Estimated by a model fitted to DFT

Pm-3m YPt3(110) on P42/mnm RuIn3(101)
functional: estimated r²SCAN+rVV10
remark: this method failed a lab check: work of separation
work of separation: 3.36 J/m²

orthorhombic AlInN2 (010) [wurtzite (10-10)] on a triclinic HfZrO4 (101) [baddeleyite (-101)] substrate
functional: estimated r²SCAN+rVV10
work of separation: 2.28 J/m²

hexagonal ZrTe (11-20) on an orthorhombic ZnGeN2 (100) substrate
functional: estimated r²SCAN+rVV10
remark: this method failed a lab check: work of separation
work of separation: 2.05 J/m²

P2/c InNbO4(010) on I4/mmm Ba2HfS4(001)
functional: estimated r²SCAN+rVV10
work of separation: 1.31 J/m²

orthorhombic BaTiO3 (010) on a trigonal CaCd2As2 (0001) substrate
functional: estimated r²SCAN+rVV10
work of separation: 0.65 J/m²

Y (0001)–B-terminated ZrB2 (0001) interface
functional: estimated r²SCAN+rVV10
remark: this method has passed no lab check, and failed one on pairs that react
work of separation: 5.33 J/m²

Pt (111)–LaGaO3 (100) interface
functional: estimated r²SCAN+rVV10
remark: this method failed a lab check: a work of adhesion's change between two substrates
work of separation: 1.44 J/m²

orthorhombic MoP2 (111) on a tetragonal Gd2BiO2 (001) substrate
functional: estimated r²SCAN+rVV10
work of separation: 2.6 J/m²